RuIr₃Zn₁₂ [P6̄m2, No. 187] by ML-r2SCAN meta-GGA → formation energy per atom -0.2 eV per atom
tetragonal AlInAs₂(112) [zincblende (110)] grown on layered LiNbO₂(0001) by ML-r²SCAN+rVV10 (remark: this method failed a lab check) → work of separation 0.5 J/m²
SrSnGe₃ [R3̄m, No. 166] by ML-r²SCAN+rVV10 → predicted VBM–CBM gap 0.0 eV
NbCo₂/SiGe(001) by ML-r2SCAN meta-GGA → interfacial energy γ 0.5 J/m²
cubic NaF(100) grown on tetragonal CuGaTe₂(110) by ML-r²SCAN+rVV10 (remark: this method failed a lab check) → work of separation 0.2 J/m²
monolayer MoSSe (Se side down) contacted by Cd(101̄0) by ML-r²SCAN+rVV10 with HSE06 band edges (remark: this method failed a lab check) → Schottky barrier Φ_n 0.7 eV
a-Sn–Sb–Te–Se (57 at.% Sn, 19 at.% Sb, 21 at.% Te and 3 at.% Se) by ML-r²SCAN+rVV10 (remark: a learned potential made the glass) → formation energy 0.0 eV per atom
GaSb–AlₓGa₁₋ₓSb (x = 0.875) heterointerface, (001) orientation, at the in-plane lattice constant of GaAs₀.₇₅Sb₀.₂₅ by ML-HSE06+SOC (remark: this method failed a lab check) → barrier height for electrons going from the first layer to the second layer -0.2 eV
amorphous yttrium silicon oxynitride (Y₀.₈₄Si₀.₁₆O₁.₃₁₂N₀.₁₇₉) by ML-r²SCAN with HSE06's shift (remark: a learned potential made the glass; this method failed a lab check) → predicted optical band gap E_g from the Tauc plot 4.2 eV
amorphous Zr52Ga42Ag6 oxide by ML-r2SCAN meta-GGA (remark: a learned potential made the glass) → zero-frequency dielectric constant 18
CdBe₃S₄(110) slab [P4̄3m, No. 215] by ML-r²SCAN+rVV10 → surface formation energy 0.7 J/m²
Cd₃MgTe₄(102) slab [I4̄2m, No. 121] by ML-RPBE → energy of adsorption of CO (GGA-RPBE) -0.3 eV
Ga₄TeSe₃ [Cm, No. 8] by ML-r2SCAN meta-GGA → κ_L (avg., isotopically pure, 300 K, r2SCAN-BTE) 10 W/m·K
rock-salt GdAs(100) slab by ML-DFT (PBEsol) → electron work function 4.0 eV
a-Ca₀.₇W₀.₁₇Ti₀.₁₃Ox by ML-r²SCAN+rVV10 (remark: a learned potential made the glass) → mass density ρ_m 4.0 g/cm³
MoTl/amorphous HfSiO₄ by ML-r2SCAN meta-GGA (remark: a learned potential made the glass; this method failed a lab check) → effective work function (EWF) 4.1 eV